ML estimates for known or invented materials (not first-principles results).

tetragonal Ni₂SiTe₄ (I4/mmm); ML-r2SCAN+rVV10; K_0 57 GPa
monoclinic Bi₂Te₃ (bismuth(III) telluride) (C2/m); ML-r2SCAN+D4; K_0 22.2 GPa
tetragonal InPd₃Sr₂Ge₄ (P4̄m2); ML-r2SCAN meta-GGA; K_0 84 GPa
triclinic ScCdLiTeO₆ (P1); ML-r2SCAN meta-GGA; K_0 129 GPa
tetragonal Ga₄ZnMnTi₂ (P4/mmm); ML-r2SCAN meta-GGA; K_0 112 GPa
tetragonal ZrTiIn (P4/nmm); ML-r2SCAN meta-GGA; K_0 97 GPa
orthorhombic SnLaHf₂ (Cmcm); ML-r2SCAN meta-GGA; K_0 75 GPa
hexagonal Ti₁₂Hf₂Sb₄P₃C₇ (P6₃/mmc); ML-r2SCAN meta-GGA; K_0 160 GPa
monoclinic GeCoF₅ (P2₁/c); ML-r2SCAN+U; K_0 29.2 GPa
YIn7N8 (Pc); ML-r2SCAN+rVV10; K_0 141 GPa
tetragonal Ga₂BeGeAs₄ (I4̄); ML-r2SCAN+rVV10; K_0 77 GPa
tetragonal InPt₂Pr₂ (P4/mbm); ML-r2SCAN meta-GGA; K_0 94 GPa